Estimates, from a fitted model

Columns: ML-estimated bulk modulus B [GPa]; ML-estimated Debye temperature [kelvin]; ML-estimated thermal conductivity [W m⁻¹ K⁻¹]
Ho2O7Os2 (#227) 200 410 3.6
Eu0.8Sr0.2CoGe3 80 292 6.9
Bi2SnS4 40 204 0.8
Hg2Cd7SeS8 59 195 1.6
CuBPt3 230 250 36
CaSiS3 42 334 1.8
TeS2 16 177 1.8
MgV2C 150 589 32
Li3CrP2O8 72 586 2.9
Ni2Sn 160 309 30
PrIr0.25Ru3.75P12 180 545 6.1
V2Ti 140 293 16
CaRbSb4O6F3 32 243 1.1
Li3HgS7Bi3 40 203 0.72
As4O7 21 255 2.5
Cu2SiO4 100 479 5.4
Ho2O7Pr2Sr 130 396 1.5
Mg0.9F0.1 (#194) 41 399 62
Ge7Ru3 (#229) 160 362 5.3
IrCoCr (#225) 240 452 32
Pb3SeS5 50 189 0.9
TaYTe4 (#141) 35 168 1.2
ZrN2 280 712 27
Fe0.2Zn0.8Se 60 259 3.8
SeN 13 172 3.3
Pd3Al 170 325 44
Au2Al3Gd 110 290 22
Sr0.62W0.38B 76 331 9
Be2Si 100 959 42
La3YO6 120 374 3.8
Ta2GeO 210 297 12
RbHf6CS4N7 100 288 3.4